Rough figures, taken from calculations and perturbed at random

1. polar orthorhombic hafnium oxide [No. 29], complex of Sc replacing Hf and Sc replacing Hf: approximate HSE06 binding energy (energy cost of separating the pair) for (Sc_Hf-Sc_Hf) (q = 0) formed from Sc_Hf (q = 0) + Sc_Hf (q = 0) 0.61 eV
2. rhombohedral lanthanum aluminate, complex of a La vacancy and an O vacancy: approximate HSE06 binding energy (energy cost of separating the pair) for (V_La-V_O) (q = +2) formed from V_La (q = 0) + V_O (q = +2) 0.5 eV
3. wurtzite aluminum nitride, complex of C replacing N and Ti replacing Al: approximate HSE06 binding energy (energy cost of separating the pair) for (C_N-Ti_Al) (q = +1) formed from C_N (q = 0) + Ti_Al (q = +1) -0.33 eV
4. zinc-blende aluminum arsenide, complex of O replacing As and Si replacing Al: approximate HSE06 binding energy (energy cost of separating the pair) for (O_As-Si_Al) (q = 0) formed from O_As (q = -1) + Si_Al (q = +1) 1.54 eV
5. cubic gallium arsenide, complex of In replacing Ga and Te replacing As: approximate HSE06 binding energy (energy cost of separating the pair) for (In_Ga-Te_As) (q = +1) formed from In_Ga (q = 0) + Te_As (q = +1) 0.44 eV
6. InGaZnO4 (IGZO) [No. 10], complex of a Ga-on-Zn antisite defect and an O vacancy, an ordered alloy: approximate HSE06 binding energy (energy cost of separating the pair) for (Ga_Zn-V_O) (q = +3) formed from Ga_Zn (q = +1) + V_O (q = +2) -1.04 eV
7. monoclinic gallium oxide, complex of Mg replacing Ga and Zn replacing Ga: approximate HSE06 binding energy (energy cost of separating the pair) for (Mg_Ga-Zn_Ga) (q = -2) formed from Mg_Ga (q = -1) + Zn_Ga (q = -1) -0.68 eV
8. diamond cubic Si [Fd-3m], vacancy of Si next to interstitial Li: approximate HSE06 (remark: the atom fills the vacancy) binding energy (energy cost of separating the pair) for neutral defects 0.96 eV
9. diamond-cubic germanium, complex of substitutional B and substitutional P: approximate HSE06 binding energy (energy cost of separating the pair) for neutral defects 0.75 eV
10. alpha-quartz silica, complex of F replacing O and Sn replacing Si: approximate HSE06 (remark: the host may rearrange around F_O(0)) binding energy (energy cost of separating the pair) for (F_O-Sn_Si) (q = 0) formed from F_O (q = 0) + Sn_Si (q = 0) 2.16 eV
11. α-alumina [No. 167], complex of F replacing O and Hf replacing Al: approximate HSE06 binding energy (energy cost of separating the pair) for (F_O-Hf_Al) (q = 0) formed from F_O (q = +1) + Hf_Al (q = -1) 0.99 eV
12. wurtzite zinc oxide [No. 186], complex of Mg replacing Zn and Mg replacing Zn: approximate HSE06 binding energy (energy cost of separating the pair) for (Mg_Zn-Mg_Zn) (q = 0) formed from Mg_Zn (q = 0) + Mg_Zn (q = 0) -0.1 eV
13. cubic yttrium oxide, complex of an Y vacancy and a H interstitial: approximate HSE06 (remark: the host may rearrange around v_Y–H_i(+2); the host may rearrange around v_Y(+1)) binding energy (energy cost of separating the pair) for (V_Y-H_i) (q = +2) formed from V_Y (q = +1) + H_i (q = +1) 0.9 eV
14. β-Si3N4 [P63/m], Ge on Si's site next to Mg on Si's site: approximate HSE06 binding energy (energy cost of separating the pair) for (Ge_Si-Mg_Si) (q = -1) formed from Ge_Si (q = 0) + Mg_Si (q = -1) 0.19 eV
15. cassiterite (tin dioxide), complex of Sb replacing Sn and a H interstitial: approximate HSE06 binding energy (energy cost of separating the pair) for neutral defects -0.06 eV
16. 4H-silicon carbide, complex of B replacing Si and a C vacancy: approximate HSE06 binding energy (energy cost of separating the pair) for neutral defects 3.43 eV